Machine-learning estimates, not calculations

Compound	Functional	Remark	Interfacial work of separation [J/m^2]
I4/mcm W5Si3(100) on I4/mmm Pa(101)	ML-predicted r2SCAN+rVV10	-	3.96
Re(0001) on Ta2O5(110) (B-type pentoxide structure)	ML-predicted r2SCAN+rVV10	this method failed a lab check: a work of adhesion's change between two substrates	1.64
Mg(0001) [P63/mmc] with a Co2B(110) [I4/mcm] overlayer	ML-predicted r2SCAN+rVV10	-	2.94
MgGeAs2(110) [I-42d] with a BaZnF4(010) [Cmc21] overlayer	ML-predicted r2SCAN+rVV10	-	0.67
Fm-3m InTe(100) on P-62m CaAgP(10-10)	ML-predicted r2SCAN+rVV10	this method failed a lab check: work of separation	1.16
CaAg(010) [Cmcm] with a ZrIr3(100) [Pm-3m] overlayer	ML-predicted r2SCAN+rVV10	-	2.97
ZrSiS(001) [P4/nmm] with a TaGe2(0001) [P6222] overlayer	ML-predicted r2SCAN+rVV10	-	1.05
Fm-3m LaS(100) on Fm-3m NbC(100)	ML-predicted r2SCAN+rVV10	-	1.32
film of Cd(0001) on Y-terminated YB2(0001)	ML-predicted r2SCAN+rVV10	this method has passed no lab check, and failed one on pairs that react	1.74
film of Ba(110) on TaN-terminated tungsten carbide-type TaN(10−11)	ML-predicted r2SCAN+rVV10	this method has passed no lab check, and failed one on pairs that react	2.14
KErS2(10-14) [R-3m] with a V(110) [Im-3m] overlayer	ML-predicted r2SCAN+rVV10	this method failed a lab check: work of separation	1.57
Fm-3m Cu(110) on P4132 Ta3Al2C(110)	ML-predicted r2SCAN+rVV10	-	3.95
CuAu(101) [P4/mmm] with an YGe(111) [Cmcm] overlayer	ML-predicted r2SCAN+rVV10	-	2.19
BaWO4(001) [I41/a] with a LaCuO3(01-12) [R-3c] overlayer	ML-predicted r2SCAN+rVV10	this method failed a lab check: work of separation	1.06
BeS(111)A [F-43m] with a W2C(101) [Pbcn] overlayer	ML-predicted r2SCAN+rVV10	this method failed a lab check: work of separation	2.39
Im-3m W(111) on Fm-3m DyH2(111)	ML-predicted r2SCAN+rVV10	-	2.71
Co2MnGa(100) [Fm-3m] with a NbSe2(0001) [P63/mmc] overlayer	ML-predicted r2SCAN+rVV10	-	1.85
MoGe2(001) [Pnma] with a WSi2(101) [I4/mmm] overlayer	ML-predicted r2SCAN+rVV10	-	3.37
P63/mmc Ti3SiC2(0001) on Pbam Ru5Si3(010)	ML-predicted r2SCAN+rVV10	-	5.16
P4/mmm CuAu(101) on I4/mmm Rb2HgO2(001)	ML-predicted r2SCAN+rVV10	this method failed a lab check: work of separation	0.4
LaMg3(110) [Fm-3m] with a PrMg(110) [Pm-3m] overlayer	ML-predicted r2SCAN+rVV10	-	1.75
AlInP2(001) [P-4m2] [zincblende (100)] with a SrRuO3(010) [Pnma] overlayer	ML-predicted r2SCAN+rVV10	this method failed a lab check: work of separation	1.96
Sr2GeSe4(010) [Ama2] with a TiNiSn(110) [F-43m] overlayer	ML-predicted r2SCAN+rVV10	-	1.34
Pm-3m HoTl(100) on P63/mmc Hf2S(10-10)	ML-predicted r2SCAN+rVV10	-	2.2
SnO2(110) [P42/mnm] with a ZnAl2S4(110) [Fd-3m] overlayer	ML-predicted r2SCAN+rVV10	-	0.87
Im-3m Cr(100) on Fm-3m La(100)	ML-predicted r2SCAN+rVV10	-	2.12
HfSi2(001) [Cmcm] with a TiN(100) [Fm-3m] overlayer	ML-predicted r2SCAN+rVV10	-	1.7
In6S7(101) [P21/m] with a La2O3(01-11) [P-3m1] overlayer	ML-predicted r2SCAN+rVV10	-	0.82
V6Si5(011) [Ibam] with a Cu(100) [Fm-3m] overlayer	ML-predicted r2SCAN+rVV10	-	3.02
ThSe2(100) [Pnma] with a Si(110) [Fd-3m] overlayer	ML-predicted r2SCAN+rVV10	-	1.06
Zr3GeO8(001) [I-42m] with a TiGe2(111) [Fddd] overlayer	ML-predicted r2SCAN+rVV10	this method failed a lab check: work of separation	0.75
Ca4Bi2O(001) [I4/mmm] with a Nb5Se4(110) [I4/m] overlayer	ML-predicted r2SCAN+rVV10	this method failed a lab check: work of separation	0.61